Output of a DFT surrogate.

When Ba migration by the interstitial mechanism in BaTiO3 (Pm-3m) (charge: 2, path: the easiest) is calculated with ML-r²SCAN on a learned potential's paths, the E_mig is 0.43 eV.

We ran ML-HSE06 on a learned potential's paths on vacancy-mediated Zn self-diffusion in Zn3ErP3 (P63/mmc) (ion charge: 2, path: the easiest) and found that its E_mig is 1.12 eV.

We ran ML-r²SCAN on a learned potential's paths on vacancy-mediated Ag self-diffusion in AlMg2AgTe4 (I-42m) (ion charge: 1, path: the easiest) and found that its E_mig is 1.05 eV.

We ran ML-r²SCAN on a learned potential's paths on Ag_{i} migration in BaAg2GeS4 (Pmn21) (ion charge: 1, path: the easiest) and found that its E_mig is 0.15 eV.

We ran ML-HSE06 on a learned potential's paths on vacancy-mediated O self-diffusion in Sc2SiO5 (C2/c) (ion charge: -2, path: the easiest) and found that its E_mig is 0.74 eV.

We ran ML-r²SCAN+rVV10 on a learned potential's paths on Br migration by the interstitial mechanism in XeBr2 (Pmc21) (charge: -1, path: the easiest) and found that its E_mig is 0.45 eV.

When vacancy-mediated Sr self-diffusion in Sr2SiO4 (Pnma) (ion charge: 2, path: the easiest) is calculated with ML-r²SCAN on a learned potential's paths, the E_mig is 1.08 eV.

When Sc migration by the vacancy mechanism in ScNbO4 (C2/m) (charge: 3, path: the easiest) is calculated with ML-HSE06 on a learned potential's paths, the E_mig is 1.80 eV.

When vacancy-mediated Pb self-diffusion in VScPb2O6 (P21) (ion charge: 2, path: the easiest) is calculated with ML-r²SCAN on a learned potential's paths, the E_mig is 2.10 eV.

When vacancy-mediated N self-diffusion in TiSn3N4 (Pm-3m) (path: the easiest) is calculated with ML-r²SCAN on a learned potential's paths, the E_mig is 1.34 eV.

When Mn migration by the interstitial mechanism in MnTe (Pnma) (charge: 2, path: the easiest) is calculated with ML-r²SCAN+rVV10 on a learned potential's paths, the E_mig is 0.57 eV.

When vacancy-mediated Ba self-diffusion in Ag4BaSb6 (P-6m2) (path: the easiest) is calculated with ML-r²SCAN on a learned potential's paths, the E_mig is 2.21 eV.

We ran ML-r²SCAN+rVV10 on a learned potential's paths on Sb_{i} migration in GaSb (F-43m) (path: the easiest) and found that its E_mig is 0.32 eV.

We ran ML-r²SCAN+rVV10 on a learned potential's paths on P_{i} migration in Bi2Sn3P6 (R-3m) (path: the easiest) and found that its E_mig is 0.82 eV.

When Ge migration by the vacancy mechanism in PoGe2IrO8 (P2/c) (charge: 3, path: the easiest) is calculated with ML-HSE06 on a learned potential's paths, the E_mig is 2.39 eV.

When Zn_{i} migration in ZnSb2F12 (P-1) (ion charge: 2, path: the easiest) is calculated with ML-HSE06 on a learned potential's paths, the E_mig is 1.26 eV.

When Pd migration by the vacancy mechanism in Pd4CuBi (C2/m) (path: the easiest) is calculated with ML-r²SCAN on a learned potential's paths, the E_mig is 0.67 eV.

We ran ML-r²SCAN on a learned potential's paths on vacancy-mediated Pd self-diffusion in PdRh6Cr2 (C2/m) (path: the easiest) and found that its E_mig is 1.65 eV.

We ran ML-HSE06 on a learned potential's paths on vacancy-mediated O self-diffusion in In2ZnGeO6 (R3) (ion charge: -2, path: the easiest) and found that its E_mig is 1.05 eV.

When vacancy-mediated S self-diffusion in BeB2S4 (Pc) (ion charge: -2, path: the easiest) is calculated with ML-r²SCAN on a learned potential's paths, the E_mig is 1.90 eV.

When vacancy-mediated Ga self-diffusion in VGaO4 (I41/a) (ion charge: 3, path: the easiest) is calculated with ML-r²SCAN on a learned potential's paths, the E_mig is 1.72 eV.

When vacancy-mediated O self-diffusion in CaO (P4/nmm) (ion charge: -2, path: the easiest) is calculated with ML-HSE06 on a learned potential's paths, the E_mig is 1.20 eV.

When Te_{i} migration in HgTe (F-43m) (path: the easiest) is calculated with ML-r²SCAN+rVV10 on a learned potential's paths, the E_mig is 0.07 eV.

When vacancy-mediated O self-diffusion in MoGaSrO5 (C2/c) (ion charge: -2, path: the easiest) is calculated with ML-r²SCAN on a learned potential's paths, the E_mig is 0.69 eV.

When Au_{i} migration in AuCuS (Pbcm) (ion charge: 1, path: the easiest) is calculated with ML-HSE06 on a learned potential's paths, the E_mig is 0.32 eV.

We ran ML-HSE06 on a learned potential's paths on Mg_{i} migration in MoMg3N4 (Pmn21) (ion charge: 2, path: the easiest) and found that its E_mig is 0.66 eV.

When H migration by the interstitial mechanism in TiH (Fm-3m) (path: the easiest) is calculated with ML-r²SCAN on a learned potential's paths, the E_mig is 0.59 eV.

When Cu_{i} migration in wurtzite-stannite HgCu2SiSe4 (ion charge: 1, path: the easiest) is calculated with ML-HSE06 on a learned potential's paths, the E_mig is 0.24 eV.

We ran ML-HSE06 on a learned potential's paths on Sr_{i} migration in SnSr2 (Fm-3m) (ion charge: 2, path: the easiest) and found that its E_mig is 0.58 eV.

When S migration by the interstitial mechanism in Bi2S3 (C2/m) (path: the easiest) is calculated with ML-HSE06 on a learned potential's paths, the E_mig is 0.71 eV.

We ran ML-HSE06 on a learned potential's paths on Se_{i} migration in Cd2MgSe2S (Cmc21) (ion charge: 2, path: the easiest) and found that its E_mig is 0.43 eV.

When vacancy-mediated O self-diffusion in MoO3 (C2) (ion charge: -2, path: the easiest) is calculated with ML-HSE06 on a learned potential's paths, the E_mig is 0.72 eV.